## orthorhombic TiAgIn (space group Cmcm)
ML-r2SCAN results
states at the Fermi level: 0.414 per eV per atom